# Predictions of a model fitted to DFT for real and hypothetical materials

| crystal | symmetry | case | method | remark | result |
|---|---|---|---|---|---|
| HgMg3S4 | I-42m, no. 121 | - | ML-r2SCAN, without spin-orbit coupling, over all directions | - | electron effective mass 0.3 m_e |
| AlBiO4 | Cmmm, no. 65 | - | ML-r2SCAN+U | without LO-TO splitting | highest zone-center phonon 738 cm-1 |
| Ta2Ni on top of ZnS(001) | - | - | ML-r2SCAN | - | interface energy 0.7 J/m² |
| STe3Zr5 | P6_3/mcm, no. 193 | - | ML-r2SCAN | - | plasma frequency 2.6 eV |
| BO8PTi2 | I-4m2, no. 119 | temperature: 300 | ML-r2SCAN | - | mean lattice thermal conductivity with one isotope of each element at 300 K by the Boltzmann equation in r2SCAN 15 W/(m K) |
| Al2CSbY5 | C2/c, no. 15 | - | ML-r2SCAN | - | shear modulus 40 GPa |
| Ge0.875Sn0.125/In0.1875Ga0.8125P on Al0.4375Ga0.5625As(001) | - | - | ML-HSE06 with spin–orbit coupling | this method failed a lab check | electron barrier from the first layer into the second 0.3 eV |
| NPSr3 | P4/mbm, no. 127 | - | ML-r2SCAN | - | electronic permittivity 7.3 |